Predictions of a model fitted to DFT for materials that may not exist (not simulated directly)

ML-r2SCAN with HSE06 band edges run on Si(111)–Ti₂Ga interface, with segregated Ag (remark: this method failed a lab check) finished: electron barrier = 0.35 eV
ML-r2SCAN run on SrV2O6 (Pnma), temperature: 300 finished: mean lattice thermal conductivity with one isotope of each element at 300 K by the Boltzmann equation in r2SCAN = 3.6 W/(m K)
ML-r2SCAN+rVV10 with HSE06 band edges run on rhombohedral LaAlO₃(011̄2) on a cubic GaP(100) substrate, coincidence cell 2 finished: valence offset (film less substrate) = -2.40 eV
ML-r2SCAN run on Fe6Ni23Sn4B26 (P6/mmm) finished: shear modulus = 96 GPa